ZrCoGeH (Cmmm) by ML-DFT (r2SCAN) → predicted band gap 0.00 eV